Estimated by a model fitted to DFT

We ran estimated HSE06 on a defect pair of a C interstitial and a Li interstitial (C_i–Li_i) in monoclinic hafnia (space group P2_1/c, no. 14) (remark: shallow levels aren't counted) and found that its transition level above valence band (-1/-2) is 4.94 eV.